Machine-learning estimates for materials that may not exist (not simulated directly).

With ML-r²SCAN, we obtain for hexagonal Mo-Os-Be compound MoOsBe4 [No. 173] an E_form of -0.27 eV per atom.